Approximate values: calculated results with some random noise added.

For the valence-band offset (bottom layer minus the top layer) for GaS/MoxW1−xSe2 (x = 0.75) bilayer (remark: this method failed a lab check: barrier for holes), the approximate r2SCAN+rVV10 with HSE06 band edges value is about 1.28 eV.
Within the approximate r2SCAN meta-GGA approximation, the grain-boundary segregation free energy ΔG_seg for the Al(Ti) alloy at 600 K takes the value -0.4 eV.
The binding energy of the complex for Cd_In^- + Sn_In^+ → (Cd_In-Sn_In)^0 (isolated defects minus complex) that approximate HSE06 hybrid DFT assigns to a Sn atom occupying an In lattice site adjacent to a Cd atom occupying an In lattice site in zinc-blende InP (F-43m) is about 0.06 eV.
For reference, the approximate r2SCAN meta-GGA grain-boundary segregation free energy ΔG_seg for the Ru(Y) alloy at 700 K is about -1.1 eV.
What does approximate r2SCAN+rVV10 give for the unrelaxed work of adhesion of monolayer arsenene on an AuIn2(111) electrode? 0.5 J/m2.
Using approximate r2SCAN meta-GGA, we find that the Q_d for vanadium migration by the vacancy mechanism in Pt (Fm-3m, fcc, on Pt's site, paired with a vacancy of Pt) (remark: In r2SCAN the guest polarises the host, so that the supercell has 14 Bohr magnetons at the lowest form, and 4 at the saddle) is 2.29 eV.
